KCuPdO2 in Imma, O vacancy diffusion, ion charge: -2, path: the easiest by ML-HSE06 on a learned potential's paths → migration barrier 1.14 eV
Mn11Fe9Si5C2 in P-43m, Mn migration by the vacancy mechanism, path: the easiest by ML-r2SCAN on a learned potential's paths → migration barrier 1.14 eV
AgAlO2 (silver aluminate) in R-3m, Ag vacancy diffusion, ion charge: 1, path: the easiest by ML-r2SCAN on a learned potential's paths → migration barrier 0.64 eV
Np2Pd3Sn2 in R3m, interstitial Pd diffusion, path: the easiest by ML-r2SCAN on a learned potential's paths → migration barrier 0.52 eV
Ca7Ga2Se2 in Imm2, Ga migration by the vacancy mechanism, path: the easiest by ML-r2SCAN on a learned potential's paths → migration barrier 1.63 eV
SnGeAs2 in R3m, Sn vacancy diffusion, ion charge: 2, path: the easiest by ML-r2SCAN+rVV10 on a learned potential's paths → migration barrier 0.75 eV
AgInTe2 in I-42d, Ag migration by the interstitial mechanism, charge: 1, path: the easiest by ML-HSE06 on a learned potential's paths → migration barrier 0.19 eV
ZnCN2 (zinc cyanamide) in I-42d, Zn vacancy diffusion, ion charge: 2, path: the easiest by ML-HSE06 on a learned potential's paths → migration barrier 0.64 eV
Ti8VGa2 in Immm, Ga vacancy diffusion, path: the easiest by ML-r2SCAN on a learned potential's paths → migration barrier 1.61 eV
Cu2MgSnSe4 in I-42m, Cu migration by the vacancy mechanism, charge: 1, path: the easiest by ML-HSE06 on a learned potential's paths → migration barrier 0.98 eV
letovicite (N3H13S2O8), S vacancy diffusion, ion charge: 2, path: the easiest by ML-r2SCAN on a learned potential's paths → migration barrier 1.62 eV
CoPtSe4 in C2/m, interstitial Co diffusion, path: the easiest by ML-r2SCAN+rVV10 on a learned potential's paths → migration barrier 0.89 eV
Zn2HfO4 in P4122, Zn vacancy diffusion, ion charge: 2, path: the easiest by ML-r2SCAN on a learned potential's paths → migration barrier 0.27 eV
RhGa in Pm-3m, Ga migration by the interstitial mechanism, path: the easiest by ML-r2SCAN on a learned potential's paths → migration barrier 0.56 eV
Fe2AlSi2 in Cmmm, Si vacancy diffusion, path: the easiest by ML-r2SCAN on a learned potential's paths → migration barrier 0.75 eV
TiNi2 in P6/mmm, Ni vacancy diffusion, path: the easiest by ML-r2SCAN on a learned potential's paths → migration barrier 0.81 eV